* NaV4N7 [Pnma]: ML-r2SCAN elastic constant (C12) 56 GPa
* TiSi2N4 [P6_3mc]: ML-r2SCAN size of hydrostatic d 0.9 pC/N